Estimates for ideal, clean interfaces

Mn5Si3-type Y₅Si₃(101̄0)/orthorhombic InOF(101) interface by ML-estimated r²SCAN+rVV10 (remark: this method failed a lab check: work of separation) → work of separation 3.3 J/m²
Zn(0001)/Y₂Si₂O₇(110) by ML-estimated r²SCAN+rVV10 (remark: this method failed a lab check: a work of adhesion's change between two substrates) → work of separation 0.7 J/m²
tetragonal Ta₂B(001)/NaCl-type LiH(100) interface by ML-estimated r²SCAN+rVV10 (remark: this method failed a lab check: work of separation) → work of separation 1.6 J/m²
α-Ti₃SiC₂(0001)/MAX-phase Ti₂AlN(0001) interface by ML-estimated r²SCAN+rVV10 → work of separation 6 J/m²
trigonal Co₂AlSi₂(112̄0)/cubic Nb₃Sn(110) interface by ML-estimated r²SCAN+rVV10 → work of separation 4 J/m²
cubic Co₂MnSi(110)/rhombohedral CdCN₂(011̄2) interface by ML-estimated r²SCAN+rVV10 (remark: this method failed a lab check: work of separation) → work of separation 1 J/m²
Fd-3m LuIr2(111) on R-3c NdAlO3(0001) by ML-estimated r²SCAN+rVV10 (remark: this method failed a lab check: work of separation) → work of separation 2 J/m²
tetragonal Sn(100)/hexagonal CuScO₂(101̄0) interface by ML-estimated r²SCAN+rVV10 (remark: this method failed a lab check: work of separation) → work of separation 0.5 J/m²